{"formula": "In2Cr3S12", "sg": "Pbcn", "case": "pair of In_Cr and Cr_In antisite defects, charge: 0", "xc": "ML-r²SCAN", "energy to exchange two nearby atoms [eV]": 1.47}
{"formula": "Ni7Rh3(001) surface", "sg": "C2/m", "xc": "ML-r²SCAN", "work function [eV]": 4.56}
{"formula": "Ta16C7SnS8", "sg": "P-1", "xc": "ML-HSE06", "estimated band gap [eV]": 0.00}
{"formula": "solid solution of phosphorus in titanium at a temperature of 800 K", "xc": "ML-r²SCAN", "free energy of segregation to grain boundaries [eV]": -0.66}